Estimates, from a fitted model

# ML-estimated coefficient of thermal expansion [10⁻⁶/K]; ML-estimated thermal conductivity [W/(m K)]; ML-estimated bulk modulus [gigapascals]; ML-estimated fusion temperature [kelvin]
In₂Sn₂S₇ [Fd3̄m] = 11.8 1.2 53 1098
Mn₂.₉Pb₀.₈S₀.₂ = 19.4 2.5 73 1273
Fe4S12Si3 = 11.9 3.1 54 1228
La₀.₄Ba₀.₆ = 16.8 4.9 13 993
KSr₂Br₅ = 32.5 0.8 19 939
LiTiNiFe [Fm3̄m] = 14.1 23 120 1142
Eu₂GeO₅ = 7.4 4.0 110 1963
TcTe3 = 14.2 5.8 41 1202
Zr₃GeC₂ = 7.5 27 180 2665
HoCrIrO6 = 6.5 4.5 170 1572
Ga₀.₇₅B₀.₂₅N = 4.5 20 220 1946
ErTc₂ = 7.6 15 180 2109
Sr₂ZnRuO₆ = 11.9 2.2 150 1638
LaCr0.9Mg0.1O3 = 8.8 4.4 180 2640
AgIn5O8 = 8.4 6.6 160 1822
Cs₄HfCl₈ = 33.7 0.50 15 1000
Mg5Fe = 20.2 17 51 895
Mn₆Cu₇Pb₁₆ = 23.1 9 50 720
Tb₂PCl₃ = 16.0 1.6 41 1312
Fe₂N₀.₆₃₆C₀.₁₂₂₄S₀.₀₈₁₆ = 15.5 3.5 180 1298
SiZrF7 = 16.6 2.5 25 576
GaP₀.₉₂N₀.₀₈ [F4̄3m] = 5.4 21 90 1553
Zr₃PtO₈ [Pbcn] = 6.5 4.8 190 2179
LuVS₀.₈O₃.₂ = 7.2 2.9 110 1673
EuGa₀.₃₅Ge₂.₆₅ = 15.8 7.5 61 1084
LaCr₀.₈₆Mg₀.₁₄O₃ = 8.8 4.0 180 2582
Ta₀.₉₂N₀.₀₈B₁.₉₂ = 6.8 67 330 3255
Ba₂NdTaO₆ = 7.2 2.0 140 2655
Au2Si1.75Ge0.25O5 = 11.2 3.0 49 971
Y₀.₈₅Ho₀.₁₅ = 9.4 11 40 1630
MgZr4N5 = 7.8 38 220 2896
MgLaCoO₄ = 10.9 3.8 150 1972